Formula  Symmetry  Theory  Mean phonon frequency [cm-1]
zirconium niobium fluoride (ZrNbF$_{6}$)  No. 2  ML-r²SCAN+U  261
calcium palladium lead oxide (Ca$_{3}$Pd$_{2}$Pb$_{10}$O$_{19}$)  No. 36  ML-r2SCAN  265
magnesium tin oxide (MgSn$_{2}$O$_{5}$)  No. 63  ML-r²SCAN+U  377
BaMnSc2S5  Pnma  ML-r2SCAN  199